Estimates for ideal, clean interfaces

| compound | method | remark | W$_{sep}$ [J m-2] |
|---|---|---|---|
| P4$_2$/nmc Nb$_4$O$_5$(101)/I4/mmm SrGa$_4$(103) junction | ML-predicted r2SCAN+rVV10 | - | 1.77 |
| P6/mmm YCu5(11-21) on I4/m Nb4N5(100) | ML-predicted r2SCAN+rVV10 | - | 2.31 |
| Pt(001) on K-ended KMgF3(001) (cubic perovskite structure) | ML-predicted r2SCAN+rVV10 | this method failed a lab check: a work of adhesion's change between two substrates | 0.43 |
| Fm$\bar{3}$m InTe(110)/C2/m Ga$_2$O$_3$(100) junction | ML-predicted r2SCAN+rVV10 | this method failed a lab check: work of separation | 0.43 |